Estimates from a network trained on simulations for possibly hypothetical materials (not first-principles results).

- MgZn7Te8O32 (C2): ML-DFT (r2SCAN) ΔEf -1.28 eV/atom
- Na3Ca3Ho2P13 (F-43m): ML-DFT (r2SCAN) ΔEf -0.86 eV/atom
- Hf10MgCo3Rh23 (P4/mmm): ML-DFT (r2SCAN) ΔEf -0.77 eV/atom
- BaCaAg4In2 (R-3m): ML-DFT (r2SCAN) ΔEf -0.29 eV/atom
- SrCaTeSe (Pnma): ML-r2SCAN+rVV10 ΔEf -2.14 eV/atom
- C15H11F2NSeS (P-1): ML-r2SCAN+rVV10 ΔEf -0.09 eV/atom
- AlH3SiCO3 (R-3): ML-r2SCANh ΔEf -1.77 eV/atom
- Cs5AtF4 (Pmmn): ML-r2SCAN+rVV10 ΔEf -2.63 eV/atom
- Ac2Mg4Tl2ZnPd6Au2 (Fm-3m): ML-DFT (PBEsol) ΔEf -0.56 eV/atom
- Zr8Sn3Si5O32 (P-4): ML-DFT (r2SCAN) ΔEf -3.15 eV/atom
- Gd12Ga3RuO4 (Pnma): ML-DFT (r2SCAN) ΔEf -1.49 eV/atom
- Sr2Mg7Ga4Ir4Rh5 (P3m1): ML-DFT (r2SCAN) ΔEf -0.51 eV/atom